Approximate values: calculated results with some random noise added.

The entry for HfS3 on GeH (remark: unreliable, as it has next to no gap; this method failed a lab check: barrier for holes) records the approximate r2SCAN+rVV10 with HSE06 band edges hole barrier from GeH into HfS3 as about 1.27 eV.
The approximate r2SCAN+rVV10 with HSE06 band edges number for the hole barrier from WS2 into YOBr of YOBr on WS2 (remark: this method failed a lab check: barrier for holes) is about 2.01 eV.
For MoS2 on MgPSe3 (remark: this method failed a lab check: barrier for holes), the hole barrier from MgPSe3 into MoS2 at the approximate r2SCAN+rVV10 with HSE06 band edges level of theory is -0.66 eV.
Using approximate r2SCAN+rVV10 with HSE06 band edges, we find that the hole barrier from GaS into HfNI for HfNI/GaS bilayer (remark: this method failed a lab check: barrier for holes) is -2.14 eV.
Modelling PtTe2/MoxW1−xS2 (x = 0.75) bilayer (remark: this method failed a lab check: barrier for holes) with approximate r2SCAN+rVV10 with HSE06 band edges, one finds that the hole barrier from Mo0.75W0.25S2 into PtTe2 is -1.42 eV.
According to approximate r2SCAN+rVV10 with HSE06 band edges, the hole barrier from GeH into ZrS3 for ZrS3/GeH bilayer (remark: unreliable, as it has next to no gap; this method failed a lab check: barrier for holes) equals about 1.5 eV.
